{"compound": "Sn3Zn3Cu6Se4S8", "space_group": "Cm, monoclinic", "system": "Al at the Zn position (Al_Zn), in the growth that favours it most", "method": "ML-r2SCAN with HSE06 band edges", "remark": "further charges may be stable", "formation energy at the VBM for charge state 0 [eV]": 0.98}
{"compound": "Mn2Ti3SbP6O24", "space_group": "R3, rhombohedral", "method": "ML-r2SCAN+U shifted to the HSE06 gap", "direct-transition absorption onset at α = 10 × 10⁴ cm⁻¹ [eV]": 2.56}
{"compound": "Na2GeOSe2", "space_group": "Cmc21, orthorhombic", "method": "ML-DD-r2SCANH with spin-orbit coupling", "Eg^dir − Eg (DD-r2SCANH) [eV]": 0.068}
{"compound": "ScSbSi", "space_group": "Pnma, orthorhombic", "method": "ML-DFT (r2SCAN)", "reflectance at a wavelength of 650 nm [%]": 54.4}